ML estimates for possibly hypothetical materials (not first-principles results):

formula & space group & system & functional & remark & result \\
\hline
Ga6HfSc & P4/mmm & - & ML-r2SCAN & - & estimated bandgap 0.0 eV \\
HfRaO3 & Pnma & substitutional Nb impurity at the Hf site & ML-DD-RSH-CAM & further charges may be stable & acceptor ionization energy (1-/0) 5.1 eV \\